# Predictions of a model fitted to DFT

Crystal; Space group; Functional; Vibrational free energy (50 K) [meV/atom]
InC₂; C2; ML-r2SCAN+rVV10; 102.0